Machine-learning estimates, not calculations

Calculations on Ta5B6(010) [Cmmm] deposited on Ru(0001) [P63/mmc] with ML-predicted r²SCAN+rVV10 yield a W_sep of 6.67 J m-2. With ML-predicted r²SCAN+rVV10, we obtain for RbIO3(11-20) [R3m] deposited on CuAlS2(110) [I-42d] a W_sep of 0.86 J m-2. Calculations on Ti8C5(01-12) [R-3m] deposited on LaGa2(10-12) [P6/mmm] with ML-predicted r²SCAN+rVV10 yield a W_sep of 2.35 J m-2. With ML-predicted r²SCAN+rVV10, we obtain for V(110) [Im-3m] deposited on NaNO3(10-11) [R-3c] (remark: this method failed a lab check: work of separation) a W_sep of 0.8 J m-2. With ML-predicted r²SCAN+rVV10, we obtain for Fd-3m YRh2(100) on Pnma Ca2Sn(001) (remark: this method failed a lab check: work of separation) a W_sep of 2.11 J m-2. Calculations on Mo(111) [Im-3m] deposited on ZrTe(10-10) [P-6m2] with ML-predicted r²SCAN+rVV10 yield a W_sep of 2.1 J m-2. With ML-predicted r²SCAN+rVV10, we obtain for TaSe3(001) [P21/m] deposited on Pt2Si(101) [I4/mmm] a W_sep of 1.09 J m-2. With ML-predicted r²SCAN+rVV10, we obtain for I-4 Zr3Te(110) on Pnnm Pd2B(101) a W_sep of 4.28 J m-2. With ML-predicted r²SCAN+rVV10, we obtain for Mo(100) [Im-3m] deposited on W2C(111) [Pbcn] a W_sep of 5.3 J m-2. With ML-predicted r²SCAN+rVV10, we obtain for Ag2SO4(011) [Fddd] deposited on NdRhO3(001) [Pnma] a W_sep of 1.33 J m-2. With ML-predicted r²SCAN+rVV10, we obtain for Ba3MgNb2O9(11-20) [P-3m1] deposited on Pb3O4(100) [Pbam] a W_sep of 1.51 J m-2. Calculations on MgAg(110) [Pm-3m] deposited on Cr2AlC(0001) [P63/mmc] with ML-predicted r²SCAN+rVV10 yield a W_sep of 3.03 J m-2. With ML-predicted r²SCAN+rVV10, we obtain for TiSi(001) [Pnma] deposited on TiSi2(001) [Cmcm] a W_sep of 2.8 J m-2. With ML-predicted r²SCAN+rVV10, we obtain for VTc(100) [Pm-3m] deposited on Ga4GeO8(20-1) [C2/m] (remark: this method failed a lab check: work of separation) a W_sep of 1.51 J m-2. With ML-predicted r²SCAN+rVV10, we obtain for Al(110) [Fm-3m] deposited on Hf2S(0001) [P63/mmc] a W_sep of 3.42 J m-2. Calculations on NaCl(110) [Fm-3m] deposited on Cu3TaSe4(110) [P-43m] with ML-predicted r²SCAN+rVV10 yield a W_sep of 0.58 J m-2.